Estimates for ideal, clean interfaces

Compound	Method	Remark	Interfacial work of separation [J/m^2]
ilmenite-type CaSnO3(0001) with a rhombohedral MgPdF6(01-12) overlayer	estimated r²SCAN+rVV10	-	0.82
pyrite CuS2(100) with a tetragonal SrNb4O6(001) overlayer	estimated r²SCAN+rVV10	-	1.7
P63/mmc Mg(0001) on R-3c Cr2O3(01-12)	estimated r²SCAN+rVV10	this method failed a lab check: work of separation	1.86
cubic SiC2N4(110) with a hexagonal LiO(11-20) overlayer	estimated r²SCAN+rVV10	-	0.65
hexagonal TlInS2(0001) with a cubic GaP(111)A overlayer	estimated r²SCAN+rVV10	-	0.4
C-type Lu2Si2O7(110) with a cubic ThO2(111) overlayer	estimated r²SCAN+rVV10	-	1.33
Ta(110) on WO2(111) (tugarinovite structure)	estimated r²SCAN+rVV10	this method has passed no lab check, and failed one on pairs that react	3.42
Pm-3m TmIn3(110) on I41/amd YVO4(100)	estimated r²SCAN+rVV10	this method failed a lab check: work of separation	1.35
orthorhombic Nb2B3(010) with a monoclinic TaSe3(10-2) overlayer	estimated r²SCAN+rVV10	-	2.31
cubic AlAs(100) with a face-centered cubic Al(111) overlayer	estimated r²SCAN+rVV10	this method failed a lab check: work of separation	1.23
R-3m Bi3Se4(0001) on I4/m Zr5Te4(110)	estimated r²SCAN+rVV10	-	0.79
hexagonal LaBr3(11-20) with a tetragonal Ca4Sb2O(001) overlayer	estimated r²SCAN+rVV10	-	0.33
cubic LaPd3(110) with a tetragonal Mo5Si3(110) overlayer	estimated r²SCAN+rVV10	-	3.44
MgCu2-type ZrW2(111) with a tetragonal Mo5Si3(101) overlayer	estimated r²SCAN+rVV10	-	5.54
F-43m CdTe(100) on Pnma AlO2H(100)	estimated r²SCAN+rVV10	-	0.29
monoclinic Ni3Sn4(20-1) with a face-centered cubic Pt(111) overlayer	estimated r²SCAN+rVV10	-	3.2
cubic ZnSe(100) with a layered hexagonal MgMoN2(10-12) overlayer	estimated r²SCAN+rVV10	-	1.05
chalcopyrite-type CuPN2(100) with a cubic CoAl(111) overlayer	estimated r²SCAN+rVV10	this method failed a lab check: work of separation	3.39
cubic Ba3SnO(110) with a Cu3Au-type NbIr3(100) overlayer	estimated r²SCAN+rVV10	-	2.18
Pt(001) on MgO(001) (rock salt structure)	estimated r²SCAN+rVV10	this method failed a lab check: a work of adhesion's change between two substrates	1.12
pyrochlore La2Sn2O7(100) with a cubic GaP(100) overlayer	estimated r²SCAN+rVV10	-	3.09
tetragonal TaO2(101) with a tetragonal CuAl2(101) overlayer	estimated r²SCAN+rVV10	-	1.69
tetragonal MgF2(101) with a MgCu2-type YPt2(111) overlayer	estimated r²SCAN+rVV10	this method failed a lab check: work of separation	1.3
half-Heusler TaRuSb(110) with a cubic TiN(100) overlayer	estimated r²SCAN+rVV10	this method failed a lab check: work of separation	1.84
I4/mcm Pt3Ge(112) on R-3c LaCuO3(11-20)	estimated r²SCAN+rVV10	-	2.35
orthorhombic FeSe2(101) with a body-centered cubic Ta(110) overlayer	estimated r²SCAN+rVV10	this method failed a lab check: work of separation	3.2
orthorhombic ZrPtGe(100) with a body-centered cubic Nb(110) overlayer	estimated r²SCAN+rVV10	-	3.79
orthorhombic TiGe2(111) with an orthorhombic Ag3Sn(100) overlayer	estimated r²SCAN+rVV10	-	1.34
face-centered cubic Pt(110) with a body-centered cubic K(111) overlayer	estimated r²SCAN+rVV10	-	2.06
rhombohedral RbPrSe2(0001) with an orthorhombic V2B3(010) overlayer	estimated r²SCAN+rVV10	this method failed a lab check: work of separation	0.43
P63/mcm Hf5Ge3(10-11) on P63/mmc Pm(0001)	estimated r²SCAN+rVV10	-	2.66
orthorhombic GeF2(011) with a tetragonal Hf2Ge(211) overlayer	estimated r²SCAN+rVV10	this method failed a lab check: work of separation	1.83